Machine-learning estimates for materials that may not exist (not simulated directly):

[ML-r²SCAN] TbSc2Ag3Se6 [P2221]: hole effective mass m_h* = 0.6 m_e
[ML-r²SCAN] FeNb5O14 [P1, no. 1], (011) surface plane, from the bulk band edges: valence band maximum below the vacuum level = 8.1 eV
[ML-r²SCAN] InPt on top of a-ZrO2, with 7 interfacial O atoms per nm² (remark: a learned potential made the glass): rigid work of separation = 3.0 J/m^2
[ML-r²SCAN with HSE06's shift] amorphous 44La2O3–36Nb2O5–20Ta2O5 (mol%) (remark: a learned potential made the glass; this method failed a lab check): estimated Tauc bandgap E_g = 4.7 eV
[ML-r²SCAN] Pd8Al [P-1, no. 2]: incompressibility = 181 GPa
[ML-r²SCAN+rVV10 with HSE06 band edges] cubic SrTiO3(100) deposited on orthorhombic Ba2ZnAs2(010): valence band step from Ba2ZnAs2 to SrTiO3 = -3.0 eV
[ML-r²SCAN] SrCuSn6 [P4/mmm, no. 123]: incompressibility = 49 GPa
[ML-PBEsol+U, on the structure from r²SCAN+U] ScHf2V2O8 [P1, no. 1]: high-frequency dielectric constant ε_∞ = 6.3
[ML-r²SCAN] Ca3Si2As4 [C2/c, no. 15]: ΔH_f = -1.0 eV/atom
[ML-r²SCAN+rVV10 with HSE06 band edges] BaZnSi3P4 [P2_1/m, no. 11], point defect P(i) (remark: further charges may be stable): acceptor ionization energy (0/-1) = 0.8 eV
[ML-r²SCAN+rVV10] a-As28Ge18Te54 (remark: a learned potential made the glass): formation energy relative to the pure elements = 0.1 eV/atom
[ML-HSE06 + SOC] In0.3125Ga0.6875As0.375Sb0.625–In0.875Ga0.125As heterointerface, strained to InAs (001) (remark: this method failed a lab check): conduction band step from In0.3125Ga0.6875As0.375Sb0.625 to In0.875Ga0.125As = -0.5 eV
[ML-r²SCAN with HSE06 band edges] PdCoO2/3C-SiC(100) stack (remark: this method failed a lab check): n-type Schottky barrier = 0.3 eV
[ML-HSE] Li2TiOS2 [P2_1/c, no. 14]: estimated E_g = 2.8 eV
[ML-r²SCANh] AuRhTeO6 [P-31c] (remark: without LO-TO splitting): highest phonon wavenumber at q = 0 (without LO–TO splitting) = 647 cm-1
[ML-r²SCAN] Ba4AlSn3Ir4 [Imm2, no. 44]: shear modulus G = 21 GPa
[ML-r²SCAN with HSE06 band edges] AgZn3InSe5 [P2_12_12, no. 18], point defect V(Zn), in the growth that favours it most (remark: further charges may be stable): E_form (E_F at midgap) = 0.9 eV
[ML-r²SCAN] V3S4 [R-3, no. 148], S/V site exchange, charge: 0: total energy change on exchanging the positions of two nearby atoms = 6.1 eV
[ML-r²SCAN] Y2AlSi2 [Immm, no. 71]: estimated E_g = 0.0 eV
[ML-r²SCAN+rVV10 with HSE06 band edges] rhombohedral La4Ti3O12(0001) with a hexagonal Ti(10-10) overlayer (remark: this method failed a lab check): n-type Schottky barrier = 0.4 eV
[ML-r²SCAN] TaW2N [P4/nmm, no. 129]: ΔH_f = -0.6 eV/atom
[ML-r²SCAN and r²SCAN+rVV10] TiTlIn2Sn2F15 [C2221]: low-frequency dielectric constant = 18
[ML-r²SCAN+rVV10] tetragonal W5Si3(110)/hexagonal WSe2(0001) interface (remark: this method failed a lab check): work of separation = 0.9 J/m^2
[ML-r²SCAN] Hf3Zr4Ti2Nb [P2/m]: shear modulus G = 38 GPa